Learned estimates of DFT results for possibly hypothetical materials.

Within ML-r2SCAN+rVV10, PtBr2Cl2 (Cmmm) is found to have a m_e* of 0.62 m₀.
LaBrCl2 (Cmcm) was studied in ML-r2SCAN+rVV10, where its m_e* equals 9.9 m₀.
Rb2ThCl4F2 (Pbca) (carriers: electrons) was studied in ML-HSE06 with spin-orbit coupling where it matters, over all directions, where its m_e* equals 19.4 m₀.
Rb3AuF6 (Cmm2) was studied in ML-r2SCAN+U, where its m_e* equals 6.5 m₀.
Within ML-r2SCAN+U, PaFeRuO6 (P312) is found to have a m_e* of 4.1 m₀.
Within ML-r2SCAN+rVV10, Rb2CaEuSb2 (P-4m2) is found to have a m_e* of 0.51 m₀.
Within ML-r²SCAN, Sr2ZnHfS5 (Cmc21) is found to have a m_e* of 0.55 m₀.
Within ML-r²SCAN, ThHf6ZrO16 (P-42m) is found to have a m_e* of 1.94 m₀.
MgAl2TeO6 (C2/c) was studied in ML-r2SCAN+U, where its m_e* equals 1.50 m₀.
Within ML-r2SCAN+rVV10, Zn3Cd3Se2S4 (Fdd2) is found to have a m_e* of 0.160 m₀.
Within ML-r2SCAN+U+rVV10, ReCl2 (P-3m1) is found to have a m_e* of 3.5 m₀.
RbLiHg2Cl6 (R-3) was studied in ML-r2SCAN+rVV10, where its m_e* equals 0.62 m₀.